1. GaAs₁₋ₓSbₓ (x = 0.4375)/InₓGa₁₋ₓAs (x = 0.0625) heterojunction, (001) orientation, at the in-plane lattice constant of AlAs₀.₅P₀.₅: ML-HSE06 + SOC predicted bandgap of In₀.₀₆₂₅Ga₀.₉₃₇₅As 1.23 eV